crystal; theory; remark; ideal work of separation [J/m2]
Fe(110) on V2C(111) (ζ-Fe2N structure); ML-r2SCAN+rVV10; this method failed a lab check; 4.02